Properties predicted by machine learning for real and hypothetical materials (not first-principles results):

When MgRu4O8 (R-3m) is calculated with ML-r2SCAN+U shifted to the HSE06 gap, the absorption coefficient at 589 nm from direct transitions is 27 per μm.
We ran ML-r2SCAN+rVV10 shifted to the HSE06 gap on orthorhombic Be2Cl4 (Pbca) and found that its absorption coefficient at 589 nm from direct transitions is 0 per μm.
We ran ML-r2SCAN+U shifted to the HSE06 gap on cubic FeBi6Si4O18 (Fm-3m) and found that its absorption coefficient at 589 nm from direct transitions is 0 per μm.
We ran ML-r2SCAN shifted to the HSE06 gap on triclinic Y2Se3O9 (P-1) and found that its absorption coefficient at 589 nm from direct transitions is 0 per μm.